Machine-learning estimates, not calculations

{"formula": "zinc-blende GaAs", "case": "nearest-neighbor pair of Nb at a Ga site and Be on the Ga site", "xc": "ML-predicted HSE06", "binding energy when E_F lies at the valence band's top [eV]": 0.51}
{"formula": "c-Si", "case": "Be_Si-Ge_Si pair", "xc": "surrogate HSE06", "neutral complex dissociation energy [eV]": -0.01}
{"formula": "θ-Al2O3", "sg": "C2/m", "case": "H_i-N_i pair", "xc": "surrogate HSE06", "energy released by the reaction H_i(+1) + N_i(+1) → H_i–N_i(+2) [eV]": -0.3}
{"formula": "polar orthorhombic HfO2", "case": "interstitial Fe and the Li interstitial side by side", "xc": "ML-predicted HSE06", "E_B (neutral) [eV]": 0.58}
{"formula": "bulk 2H-WSe2", "case": "Sc_W-Ti_W complex", "xc": "ML-predicted HSE06", "binding energy (positive if they attract) (between neutral defects) [eV]": 0.63}
{"formula": "rutile GeO2", "case": "Si at a site normally held by O as a nearest neighbour of Te at a site normally held by O", "xc": "ML-HSE06", "binding energy, neutral complex from neutral partners [eV]": 1.22}
{"formula": "β-Ga2O3", "case": "Sc on the Ga sublattice immediately neighbouring the Be-on-Ga substitution", "xc": "estimated HSE06", "binding energy at E_F = the host's own trapped hole's level [eV]": 0.15}
{"formula": "wurtzite AlN", "case": "interstitial Li next to interstitial N", "xc": "ML-estimated HSE06", "binding energy of the complex formed via Li_i(+1) + N_i(+1) → Li_i–N_i(+2) [eV]": -0.46}
{"formula": "2H-MoS2", "sg": "P63/mmc", "case": "interstitial Co next to interstitial F", "xc": "estimated HSE06", "binding energy (positive if they attract) (between neutral defects) [eV]": 1.76}
{"formula": "zircon, ZrSiO4", "case": "nearest-neighbor pair of Mo replacing a Si atom and La replacing a Zr atom", "xc": "surrogate HSE06", "stabilization energy of the pair in La_Zr(-1) + Mo_Si(0) → La_Zr–Mo_Si(-1) [eV]": 0.24}
{"formula": "bixbyite Sc2O3", "case": "La on Sc's site next to interstitial O", "xc": "estimated HSE06", "binding energy at E_F = mid-gap [eV]": 0.48}
{"formula": "tetragonal SrTiO3", "case": "Re_Ti substitutional defect and Na substituting for Sr on neighbouring sites", "xc": "surrogate HSE06", "defect-pair binding energy for Na_Sr(-1) + Re_Ti(+2) → Na_Sr–Re_Ti(+1) [eV]": 0.09}
{"formula": "monoclinic ZrO2", "case": "Ba_Zr-Cl_O complex", "xc": "ML-HSE06", "complex binding energy with E_F at mid-gap [eV]": 1.1}
{"formula": "zinc-blende InP", "case": "Se on the P site beside As substituting for In", "xc": "surrogate HSE06", "fixed-charge binding energy for As_In(+1) + Se_P(+1) → As_In–Se_P(+2) [eV]": -0.3}
{"formula": "wurtzite GaN", "case": "P at a Ga site next to an extra, interstitial Mn atom", "xc": "ML-predicted HSE06", "neutral binding energy [eV]": 1.46}
{"formula": "bixbyite Y2O3", "case": "C on Y's site next to Mo on Y's site", "xc": "ML-HSE06", "binding energy of the -4 complex [eV]": 1.47}
{"formula": "zinc-blende SiGe", "case": "yttrium atom occupying a germanium site paired with a F_i interstitial, an ordered alloy", "xc": "estimated HSE06", "binding energy (attraction positive) for Y_Ge(+1) + F_i(+1) → Y_Ge–F_i(+2) [eV]": 0.94}
{"formula": "3C-SiC", "case": "complex of a lithium interstitial and an oxygen atom at an interstitial site", "xc": "surrogate HSE06", "pair binding energy for a Fermi level at the conduction band's bottom [eV]": 0.66}
{"formula": "diamond-cubic Ge", "sg": "Fd-3m", "case": "Zn_Ge substitution beside B at a Ge site", "xc": "ML-estimated HSE06", "binding energy (positive if they attract) (Fermi level at the conduction band's bottom) [eV]": -0.6}
{"formula": "InGaZnO4", "sg": "P2/m", "case": "nearest-neighbor pair of an extra, interstitial Fe atom and a Cr_i interstitial, an ordered alloy", "xc": "surrogate HSE06", "binding energy (positive if they attract) (Cr_i(0) + Fe_i(0) → Cr_i–Fe_i(0)) [eV]": 0.57}
{"formula": "Hf0.5Zr0.5O2 in hafnia's polar orthorhombic form, with Hf and Zr in alternate (001) planes", "case": "F at an interstitial site and one P atom in place of a host Zr atom on neighbouring sites", "xc": "ML-predicted HSE06", "pair binding energy at total charge +1 [eV]": 0.58}
{"formula": "hafnon, HfSiO4", "case": "nearest-neighbor pair of Si on the Hf site and Re on the Hf site", "xc": "surrogate HSE06", "energy released by the reaction Re_Hf(0) + Si_Hf(0) → Re_Hf–Si_Hf(0) [eV]": 0.21}
{"formula": "In0.5Ga0.5As, with In and Ga in alternate (001) planes (the real alloy is mostly random)", "case": "V_Ga-Ni_i complex", "xc": "ML-HSE06", "complex binding energy, v_Ga(-1) + Ni_i(+1) → v_Ga–Ni_i(0) [eV]": 1.72}
{"formula": "fluorite CaF2", "case": "nearest-neighbor pair of a N_F substitution and substitutional In on the Ca sublattice", "xc": "surrogate HSE06", "binding energy of the +1 complex [eV]": 0.68}